Values estimated by a neural network (not first-principles results):

ML-r²SCAN run on tetragonal YVPt₆ in #123 finished: plasma frequency = 3.4 eV
ML-r²SCAN run on HfTi4N2 in R-3m finished: plasma frequency = 3.0 eV
ML-r²SCAN run on orthorhombic Sr₅Y₆Al₄In₇Au₂ in #63 finished: plasma frequency = 1.7 eV
ML-r2SCAN, from the Fermi surface run on tetragonal Co₃Rh₄Pt in #136 finished: mean plasma frequency = 5.5 eV
ML-r²SCAN run on Mg2Pd8As in Immm finished: plasma frequency = 4.1 eV
ML-r²SCAN run on orthorhombic Al₇Co₃Si₃₅Pt₂₃ in #25 finished: plasma frequency = 3.1 eV
ML-r²SCAN run on hexagonal SrNi₃Zn₂ in #191 finished: plasma frequency = 4.3 eV
ML-r²SCAN run on orthorhombic CrAu₂Pt in #65 finished: plasma frequency = 4.5 eV
ML-r²SCAN run on monoclinic Ba₂PtZnN in #11 finished: plasma frequency = 2.5 eV
ML-r2SCAN+rVV10, from the Fermi surface run on PaHSI in R3m finished: mean plasma frequency = 0.6 eV
ML-r2SCAN+rVV10 run on rhombohedral TiHf₃Se₈ in #166 finished: plasma frequency = 0.7 eV
ML-r²SCAN run on tetragonal Sr₅Pd₂Pt in #140 finished: plasma frequency = 2.1 eV
ML-r2SCAN+rVV10 run on trigonal EuZn₂As₂ in #164 finished: plasma frequency = 1.0 eV
ML-r2SCAN+rVV10 run on monoclinic Tl₁₆Bi₁₂Sb₃Te in #8 finished: plasma frequency = 2.4 eV
ML-r²SCAN run on orthorhombic Ir₈Si in #65 finished: plasma frequency = 5.2 eV
ML-r²SCAN run on monoclinic Ta₆Al₉Zn₆Sb₃Pd₁₄ in #14 finished: plasma frequency = 2.6 eV
ML-r²SCAN run on orthorhombic Sr₂Mg₂In₂Sn₃W₃ in #38 finished: plasma frequency = 2.3 eV
ML-r²SCAN run on orthorhombic La₄MgZn₃ in #44 finished: plasma frequency = 2.7 eV
ML-r²SCAN run on monoclinic Ba₃Pd₃Cu in #12 finished: plasma frequency = 2.2 eV
ML-r²SCAN run on orthorhombic Ca₃LaY₂₀Cu₁₆ in #38 finished: plasma frequency = 2.1 eV
ML-r²SCAN run on Mn7Mo in Im-3m finished: plasma frequency = 3.9 eV
ML-r²SCAN run on tetragonal LaMg₁₃Mn₃CuAu₃₆ in #123 finished: plasma frequency = 5.2 eV
ML-r²SCAN run on orthorhombic La₂Pd₈Sb in #38 finished: plasma frequency = 3.0 eV
ML-r²SCAN run on Sr14CaIn21Sn7 in P-3m1 finished: plasma frequency = 2.3 eV